Within ML-r²SCAN, Cu₇Ni₂Sn₁₅Te₇S₂₄ (P1) is found to have a Drude plasma frequency of 0.62 eV. Within ML-r2SCAN+rVV10, the (0 1 0) surface plane of RbK₂TaSe₄ (Ama2) is found to have a surface energy of 0.26 J m-2. tetragonal Nb₄O₅(100) on cubic LiCl(100) was studied in ML-r2SCAN+rVV10 (remark: this method failed a lab check), where its W_sep equals 0.86 J m-2. Within ML-r²SCAN, Sb₆AlGe (Pmc2₁) is found to have a ΔH_f of 0.01 eV/atom. an Ir(111)/PbF₂(110) stack was studied in ML-r2SCAN+rVV10 with HSE06 band edges, where its electron barrier height equals 2.93 eV. Within ML-r2SCAN+rVV10 with HSE06 band edges, a film of NiAs-type RhTe(10-10) on tetragonal ZnGeAs₂(100) (remark: this method failed a lab check) is found to have an electron barrier height of 0.74 eV. amorphous Hf73Nb27 oxide was studied in ML-r²SCAN (remark: a learned potential made the glass), where its static k value equals 20.2. Cs₂CaGeBr₆ (Fdd2) was studied in ML-r2SCAN+rVV10, where its hole mass equals 2.31 m_0. Within ML-HSE06, PdTa₂O₆ (P4₂/mnm) is found to have an estimated band gap E_g of 2.95 eV. Within ML-r²SCAN, Ga₃BAs₄ (I-42m) is found to have a hole mass of 0.33 m_0. TiPbSe₄ (P2/m) was studied in ML-r2SCAN+rVV10, where its estimated band gap E_g equals 0.00 eV. Within ML-r²SCAN, Sr₂BiInO₆ (Pn-3) (absolute temperature 300 K) is found to have a lattice thermal conductivity κ_l in the absence of isotopic disorder of 2.66 W/(m·K). the β-Ga₁.₅Al₀.₅O₃/β-Al₀.₅In₀.₂₅Ga₁.₂₅O₃ interface on β-Al₁.₂₅In₀.₅Ga₀.₂₅O₃(010) was studied in an ML model of a dielectric-dependent hybrid + spin-orbit coupling (remark: this method failed a lab check), where its E_c(second layer) - E_c(first layer) equals -0.23 eV. Mg₃Ag₃Ti₂ (Immm) was studied in ML-r²SCAN, where its estimated band gap E_g equals 0.00 eV. Within an ML model of a learned potential, amorphous Ge42S35Te23 is found to have a density of 4.13 g/cm3. Within ML-HSE06 + spin-orbit coupling, the In₀.₈₁₂₅Al₀.₁₈₇₅As₀.₆₂₅P₀.₃₇₅/In₀.₇₅Ga₀.₂₅As₀.₆₂₅Sb₀.₃₇₅ interface on In₀.₇₅Al₀.₂₅As(110) (remark: this method failed a lab check) is found to have an E_c(second layer) - E_c(first layer) of -0.10 eV. Iron dissolved at low concentration in body-centered cubic niobium was studied in ML-r²SCAN, where its ΔH_sol (elemental solute reference) equals 0.38 eV. Within ML-HSE06, Ag(AsF6)F (Imma) is found to have an estimated band gap E_g of 2.88 eV. Within ML-r2SCAN+rVV10, C₁₃H₁₁ClN₂SPt (P-1) is found to have an effective mass of electrons of 5.7 m_0. Within ML-r²SCAN, the (1 3 -1) surface plane of C₁₆H₃₆Ag₂N₄O₅ (C2) is found to have an ionization potential (IP) of 4.74 eV. the Cd₀.₅Zn₀.₅Se/Cd₀.₅₆₂₅Mg₀.₄₃₇₅S₀.₁₈₇₅Se₀.₈₁₂₅ interface on In₀.₃₇₅Al₀.₆₂₅As(001) was studied in ML-HSE06 + spin-orbit coupling (remark: this method failed a lab check), where its E_c(second layer) - E_c(first layer) equals 0.16 eV. TaCuPt₆Se₆ (P-1) was studied in ML-HSE06, where its estimated band gap E_g equals 0.00 eV. Within ML-r2SCAN+rVV10, the (2 1 1) surface plane of AcAl₂ (Fd-3m) is found to have a work function φ of 3.25 eV. Within ML-r2SCAN+rVV10 with HSE06 band edges, Cs vacancy in Cs4Te3S3 (P21/m) (remark: further charges may be stable) is found to have a (0/-) defect level above the top of the valence band of 0.50 eV. Within ML-r2SCAN with hybrid band edges, amorphous Sn0.9Y0.1O1.95 on SiGe3 (remark: a learned potential made the glass; this method failed a lab check) is found to have a CBO (insulator relative to the semiconductor) of -0.82 eV. Within ML-HSE06 + spin-orbit coupling, the Ga₀.₆₈₇₅In₀.₃₁₂₅As/In₀.₂₅Ga₀.₇₅As₀.₁₈₇₅Sb₀.₈₁₂₅ interface on GaAs(001) (remark: this method failed a lab check) is found to have an E_c(second layer) - E_c(first layer) of 0.30 eV. Cd vacancy in Cd4GeS6 (Cc) (in the growth that favours it most) was studied in ML-r2SCAN with HSE06 band edges (remark: further charges may be stable), where its formation energy (E_F = E_g/2) equals 1.61 eV. The (1 3 -1) surface plane of Sb₂MgO₄ (C2/m) was studied in ML-r²SCAN, where its ionization potential (IP) equals 5.69 eV. Within ML-r2SCAN+rVV10 with HSE06 band edges, orthorhombic perovskite NaMgF₃(001) grown on tetragonal AgInS₂(101) is found to have an E_v(film) - E_v(substrate) of -4.73 eV. Within ML-r²SCAN, La₆InGe (P4/mmm) is found to have a Drude plasma frequency of 3.53 eV. Within ML-HSE06, antisite Ag on the Dy sublattice in DyAgSe₂ (P2₁2₁2₁) (remark: further charges may be stable; 4f levels left out) is found to have a (+/0) defect level above the top of the valence band of 0.01 eV. magnesium orthosilicate (Pnma) was studied in ML-r²SCAN, where its static dielectric constant equals 6.9.